Rough figures, taken from calculations and perturbed at random

alpha-quartz SiO2, Hf-on-Si substitution directly beside F on the O sublattice
functional: approximate HSE06
binding energy of the complex formed via F_O(-1) + Hf_Si(0) → F_O–Hf_Si(-1): 1.05 eV

θ-Al2O3, nearest-neighbor pair of Si in place of one Al atom and Hf substituting for Al
functional: approximate HSE06
binding energy of the neutral pair: 1.44 eV

monoclinic HfO2, Nb_Hf-Sr_Hf complex
functional: approximate HSE06
remark: the host may rearrange around Nb_Hf–Sr_Hf(+1)
transition level above valence band (+1/-1): 0.99 eV

BN (F-43m), V_N defect in the first coordination shell of C substituting for N
functional: approximate HSE06
remark: C_N–v_N can rearrange into a lower defect
thermodynamic +2/+1 level above the valence band: 0.92 eV

Hf0.5Zr0.5O2 in hafnia's polar orthorhombic form, with Hf and Zr in alternate (001) planes, Si on Hf's site next to Ta on Hf's site
functional: approximate HSE06
Fermi-level-dependent binding energy at the host's own trapped hole's level: -0.02 eV

wurtzite GaN (P63mc), single C atom replacing N and As at a site normally held by N on neighbouring sites
functional: approximate HSE06
binding energy (attraction positive) for As_N(0) + C_N(-1) → As_N–C_N(-1): 0.08 eV

zinc-blende GaAs, nearest-neighbor pair of interstitial hydrogen and carbon replacing an arsenic atom
functional: approximate HSE06
pair binding energy at total charge 0: 1.32 eV

2H-AlN, Hf on Al's site next to Mg on Al's site
functional: approximate HSE06
energy lowering upon pairing, Hf_Al(+1) + Mg_Al(-1) → Hf_Al–Mg_Al(0): 0.49 eV

diamond-cubic Ge (Fd-3m), Al on Ge's site next to a vacancy of Ge
functional: approximate HSE06
remark: Al_Ge–v_Ge(-2) may not be converged
binding energy when E_F lies at the valence band's top: 0.66 eV

Si-I, complex of S replacing a Si atom and a Te atom occupying a Si site
functional: approximate HSE06
ε(+1/0) referenced to the valence band edge: 0.67 eV

bixbyite In2O3, Sn on In's site next to interstitial O
functional: approximate HSE06
binding energy (positive if they attract) (Sn_In(+1) + O_i(0) → Sn_In–O_i(+1)): 0.02 eV

C (Fd-3m), first-neighbour pair formed by Mg substituting for C and an empty C lattice site
functional: approximate HSE06
charge-conserving binding energy for Mg_C(-1) + v_C(0) → Mg_C–v_C(-1): 8.34 eV